formula, symmetry, method, energy of formation [eV/atom]
PrCoTeO₆, Cm, ML-r2SCAN+U, -1.99